# Learned estimates of DFT results for possibly hypothetical materials

compound	symmetry	system	theory	heat of solution from its element [eV]
cubic Mn	I-43m	isolated Al solute atom	ML-r²SCAN	-0.81
bcc W	-	isolated Ta solute atom	ML-r²SCAN	-0.53